Estimates, from a fitted model

# ML-estimated elastic constant c13 [GPa]; ML-estimated bulk modulus [GPa]; ML-estimated highest phonon frequency [meV]; ML-estimated Debye θ [kelvins]; ML-estimated enthalpy of formation from the elements [eV/atom]
Al0.37Sn0.63O2 150 220 102 629 -2.36
Ba0.9Ca0.1BrF 33 43 35.8 225 -3.45
EuAsRu 51 80 29.8 240 -0.86
F<sub>2</sub> 2.7 4.0 137 157 -0.22
Au<sub>5</sub>F<sub>21</sub>Nd<sub>1.9</sub>Pr<sub>0.1</sub> 24 25 78.8 167 -2.01
ZnBrF 19 32 50.4 224 -1.85
ZnNiC<sub>2</sub>O<sub>6</sub> (space group R-3, no. 148) 80 130 181 567 -1.59
K<sub>0.1</sub>Sn<sub>0.9</sub>S<sub>2</sub> (space group P4<sub>2</sub>/mnm, no. 136) 15 30 45.2 234 -0.57